Properties predicted by machine learning for real and hypothetical materials:

Task: estimate the ML-r2SCAN result for a ZrMo2 contact to β-Ga2O3(100).
Answer: energy per unit interface area -2.50 J/m2

Q: What does ML-r2SCAN give for a Hf2Pd contact to Ge(001)?
A: The energy per unit interface area is 0.27 J/m2.

Q: What does ML-r2SCAN give for a ScPt3 contact to CdZnTe2(001)?
A: The energy per unit interface area is 0.76 J/m2.

Task: estimate the ML-r2SCAN result for a HfGa3 contact to H-terminated diamond(001).
Answer: energy per unit interface area 1.41 J/m2

Q: What does ML-r2SCAN give for Pt3In on GaN(10-10)?
A: The energy per unit interface area is 1.25 J/m2.

Q: What does ML-r2SCAN give for a NiP contact to ZnO(10-10)?
A: The energy per unit interface area is 1.31 J/m2.

Q: What does ML-r2SCAN give for a Ti2In5 contact to GaN(000-1)?
A: The energy per unit interface area is 0.72 J/m2.

Task: estimate the ML-r2SCAN result for Ta5Si3 on AlN(10-10).
Answer: energy per unit interface area 2.68 J/m2

Q: What does ML-r2SCAN give for a CaGe contact to In2AsP(001)?
A: The energy per unit interface area is -0.41 J/m2.

Task: estimate the ML-r2SCAN result for a Sc2Pt contact to ZnTe(110).
Answer: energy per unit interface area -0.14 J/m2

Q: What does ML-r2SCAN give for a Ni3B contact to Si(110)?
A: The energy per unit interface area is -0.09 J/m2.

Task: estimate the ML-r2SCAN result for LaIr5 on Si(111).
Answer: energy per unit interface area -1.93 J/m2